Surrogate-model predictions

We ran estimated r2SCAN+rVV10 on hexagonal Ti5Si3(10-10) on a rhombohedral NiCl2(0001) substrate (remark: this method failed a lab check: work of separation) and found that its work of separation is 0.69 J/m^2.